{"compound": "K₂(OH)Br", "space_group": "P2₁/m, no. 11", "method": "ML-r²SCAN+rVV10", "estimated SOC-corrected band gap [eV]": 4.2}